Crystal  Symmetry  Functional  Remark  Result
LiCeNTe  P4/mmm  ML-r2SCAN+rVV10  -  bulk modulus 64 GPa
1T-TaS<sub>2</sub> contact to 1L PtS<sub>2</sub>  -  ML-r2SCAN+rVV10 with HSE06 band edges  this method failed a lab check  electron barrier 0.96 eV